{"formula": "Nb3MoB8", "sg": "P6/mmm", "xc": "ML-DFT (r2SCAN)", "ω_p [eV]": 6.9}
{"formula": "SrGa2Te4(010)/K2PdCl6(111) stack", "xc": "ML-r2SCAN+rVV10", "remark": "this method failed a lab check", "interfacial work of separation [J/m²]": 0.5}
{"formula": "interface of La0.5Bi0.5Al0.75Sc0.25O3 with SrHfO3 (substrate: KTaO3(001))", "xc": "an ML model of a dielectric-dependent hybrid with spin–orbit coupling", "remark": "this method failed a lab check", "conduction band discontinuity ΔE_c (positive if higher in the second layer) [eV]": 1.5}
{"formula": "tetragonal Cu2MgSiTe4", "sg": "I-42m, #121", "case": "substitutional Li on the Mg site (Li(Mg)), in the growth that favours it most", "xc": "ML-r2SCAN+rVV10 with HSE06 band edges", "remark": "further charges may be stable", "midgap formation energy [eV]": -0.2}